Approximate values from a learned model:

Compound  Space group  Method  Result
Ni-Ru-Pt compound Ni5Ru4Pt2  P-1  ML-r2SCAN  μ_0M_s 0.276 T
trigonal BaMg2Bi2(0001)/TiO2(101) (P4_2/mnm) heterointerface, lattice match 2  -  ML-r2SCAN+rVV10 with HSE06 band edges  conduction band lineup (BaMg2Bi2 measured from TiO2) 0.56 eV
Ba9Y6Rh14O38 (barium yttrium rhodium oxide)  Im-3m  ML-r2SCAN  Q_LSP (−ε′/ε″) at 633 nm 0.00
KBGe(CN2)4  I-4  ML-r2SCAN shifted to the HSE06 gap  Abbe number V_d 36.6